Values estimated by a neural network for materials that may not exist:

| Crystal | Space group | System | Functional | Remark | Result |
|---|---|---|---|---|---|
| amorphous Zr53La31Si16 oxide | - | - | ML-r2SCAN+rVV10 | a learned potential made the glass | Young's modulus 104 GPa |
| Dy6MnBe3FeSi7 | #38 | - | ML-r2SCAN | - | plasma frequency 1.73 eV |
| SrTiO3 | #62 | - | ML-r2SCAN, quasi-harmonic to first order | - | mean linear thermal expansion at 300 K by r2SCAN 11.3 10⁻⁶/K |
| Cs2Au2SnS4 | Fddd | (110) surface, from the bulk band edges | ML-HSE06 | - | ionization potential 5.27 eV |
| a-In2Ca2O5/4H-SiC | - | - | ML-r2SCAN with hybrid band edges | a learned potential made the glass; this method failed a lab check | electron barrier -1.80 eV |
| Cs2GdYO4 | P-3m1 | - | ML-r2SCAN | - | hole mass 3.9 m_e |
| In(101)/single-layer MoSSe (Se side down) junction | - | - | ML-r2SCAN+rVV10 | - | unrelaxed work of separation 0.44 J/m² |
| CH3CeO7S | P43 | - | ML-r2SCAN+U | - | formation energy -1.87 eV per atom |
| LaYMg17 (11-20) | #160 | - | ML-r2SCAN | - | work function 3.60 eV |
| LiCa2YHf3ZrO12 (001) | #76 | - | ML-r2SCAN | - | ionization potential 5.39 eV |
| Sc3GeN (130) | #63 | - | ML-r2SCAN | - | surface energy 1.25 J/m² |
| Ge0.9375Sn0.0625/Si0.21875Ge0.78125 (substrate: GaP(001)) | - | - | ML-HSE06 + spin-orbit coupling | this method failed a lab check | electron barrier from the first layer into the second 0.00 eV |